Learned estimates of DFT results for known or invented materials (not simulated directly)

With ML-DFT (r2SCAN), we obtain for rhombohedral SrMg2Ga (R32) an Im ε_inter at ħω = 5 eV of 2.7. With ML-r2SCAN shifted to the HSE06 gap, we obtain for rhombohedral AcSbMn2O6 (R3) a n⊥c (λ = 589 nm) of 2.0.